Machine-learned estimates follow: all values approximate what the named method would give, and none is a calculation or measurement. Some random noise has been added.

Estimated HSE06 binding energy (positive if they attract) (between neutral defects) for a defect pair of a Se-for-Ge substitution and a Cr-for-Ge substitution (Se_Ge–Cr_Ge) in zinc-blende SiGe (alloy with ordered site occupancy): about 1.48 eV.
Within the estimated r2SCAN+rVV10 approximation, the relaxed work of separation (impurity left on the energetically preferred surface) for Mg(0001) bonded to rock salt-structured TiN(001) with 1.1e15 atoms/cm² of fluorine in between (remark: this method has passed no lab check, and failed one on pairs that react) takes the value 1.0 J/m2.
We report the estimated HSE06 binding energy for neutral defects (energy cost of separating the pair) for the P(N)–Pd(Si) complex in β-silicon nitride (P6_3/m, No. 176) as 2.8 eV.
In the estimated HSE06 description of the Cr_i-Fe_In complex in CuAu-type In0.5Ga0.5As (ordered arrangement of the alloy atoms), the binding energy of the complex for neutral pair from neutral constituents (energy cost of separating the pair) is about 1.24 eV.
As for the Ti(0001)/Ti-terminated Mn5Si3-structured Ti₅Si₃(10-11) junction incorporating a sheet density of 6.6e14 chlorine atoms per cm² (remark: not checked against measurements), the relaxed work of separation (cost per unit area of detaching the film, with the impurity on the more favourable face) with estimated r²SCAN comes out at 0.79 J/m2.
In the estimated r²SCAN description of the interface between Ti(0001) and fluorite-structured CaF₂(111) containing carbon at 1/2 monolayer coverage (remark: not checked against measurements), the relaxed work of adhesion is 1.07 J/m2.
With estimated r2SCAN+rVV10, the relaxed film-substrate work of separation for Al₃Sc(111) on FeB-structured TiSi(001) with carbon at an areal density of 2.1 nm^-2 between them (remark: this method has passed no lab check, and failed one on pairs that react) is 2.6 J/m2.
With exchange and correlation described by estimated r²SCAN, the relaxed work of separation for an overlayer of Os(0001) on δ-MoN-structured MoN(10-10) with titanium at a dose of 1.2e15 cm^-2 at the buried interface (remark: not checked against measurements) is 4.19 J/m2.
For the E_bind for neutral defects (energy released on pairing) for Ca on Al's site next to interstitial C in rhombohedral LaAlO3 (R-3c), the estimated HSE06 value is 1.74 eV.
With exchange and correlation described by estimated r²SCAN, the segregation energy (dopant energy at the best interface site minus that inside the semiconductor) for arsenic at a site normally held by Si at the buried interface of VGe₂ (CrSi2 type)-covered SiGe(110) (remark: an idealized interface) is -0.98 eV.
For monolayer MoSe₂ with an extra carbon atom on the monolayer sitting right next to the Sc_Mo substitutional defect, the defect binding energy (pair and separate parts all uncharged, positive means bound) expected from estimated HSE06 is 1.2 eV.
